Neural-network predictions (not simulated directly).

With ML-r²SCAN+rVV10 and HSE06, we obtain for orthorhombic Mg2 Mn1 Se3 (space group Imm2, no. 44) a high-frequency dielectric constant of 4.55.
Calculations on CsAg2PS4 (space group I-42m) with ML-DFT-r2SCAN yield an electronic dielectric permittivity εel (r2SCAN meta-GGA) of 5.17.
With ML-DFT-r2SCAN, we obtain for tetragonal Cr1 Li1 O2 (space group I-42d, no. 122) an electronic dielectric permittivity εel (r2SCAN meta-GGA) of 4.27.
With ML-DFT-r2SCAN, we obtain for In3AsS3 (space group Cm) a high-frequency dielectric constant of 6.75.